ML-HSE06 on a learned potential's paths predicts that Sc migration by the interstitial mechanism in YScS3 (space group R3c) (charge: 3, path: the easiest) has a migration barrier of 1.81 eV.
ML-r2SCAN+rVV10 with HSE06 band edges predicts that single-layer WSi2N4 on a gallium(010) electrode (remark: this method failed a lab check) has an electron barrier of 1.43 eV.